Estimated by a model fitted to DFT

Task: estimate the surrogate r²SCAN+rVV10 result for P4/mmm TaRu(101) on P6/mmm BaAg5(10-10).
Answer: work per unit area to separate the interface into two free surfaces 2.67 J/m²

Q: What does surrogate r²SCAN+rVV10 give for Bi2Al4O9(010) grown on trigonal GeO2(10-10)?
A: The work per unit area to separate the interface into two free surfaces is 0.94 J/m².

Q: What does surrogate r²SCAN+rVV10 give for PtCoO2(0001) grown on BaSnF6(11-20) (remark: this method failed a lab check: work of separation)?
A: The work per unit area to separate the interface into two free surfaces is 1.1 J/m².

Task: estimate the surrogate r²SCAN+rVV10 result for TiN(100) grown on LaTe(100).
Answer: work per unit area to separate the interface into two free surfaces 0.85 J/m²

Q: What does surrogate r²SCAN+rVV10 give for Ta5Si3(110) grown on InBi(001)?
A: The work per unit area to separate the interface into two free surfaces is 2.17 J/m².

Task: estimate the surrogate r²SCAN+rVV10 result for RuAl(110) grown on CrSb(0001).
Answer: work per unit area to separate the interface into two free surfaces 2.91 J/m²

Task: estimate the surrogate r²SCAN+rVV10 result for CaAg(111) grown on NiS(11-20).
Answer: work per unit area to separate the interface into two free surfaces 2.15 J/m²

Task: estimate the surrogate r²SCAN+rVV10 result for NaCl(110) grown on GaAs(110).
Answer: work per unit area to separate the interface into two free surfaces 0.65 J/m²

Q: What does surrogate r²SCAN+rVV10 give for RuO2(100) grown on NbSe2(0001)?
A: The work per unit area to separate the interface into two free surfaces is 0.43 J/m².

Q: What does surrogate r²SCAN+rVV10 give for SrMg(100) grown on InP(100) (remark: this method failed a lab check: work of separation)?
A: The work per unit area to separate the interface into two free surfaces is 2.75 J/m².

Task: estimate the surrogate r²SCAN+rVV10 result for CuAl(001) grown on NiSb2(010).
Answer: work per unit area to separate the interface into two free surfaces 1.68 J/m²

Q: What does surrogate r²SCAN+rVV10 give for P4/mmm PdHg(111) on R-3m KDyS2(0001) (remark: this method failed a lab check: work of separation)?
A: The work per unit area to separate the interface into two free surfaces is 0.45 J/m².